Surrogate-model predictions

With surrogate HSE06, we obtain for S on O's site next to interstitial K in polar orthorhombic HfO2 a neutral-state association energy of 0.35 eV.